TcCuAl$_2$ (space group Fm-3m, cubic); ML-DFT (r2SCAN); electron-phonon resistivity at 300 K: 13.6 μΩ·cm
PmMg$_2$Si$_4$GePt$_4$ (space group I-4, tetragonal); ML-DFT (r2SCAN); electron-phonon resistivity at 300 K: 34.6 μΩ·cm
Ca$_3$Fe$_2$Ni$_4$ (space group C2/m, monoclinic); ML-DFT (r2SCAN); electron-phonon resistivity at 300 K: 30.0 μΩ·cm
Co$_2$PtSn$_4$ (space group R-3m, rhombohedral); ML-PBEsol + SOC; electron-phonon resistivity at 300 K: 18.9 μΩ·cm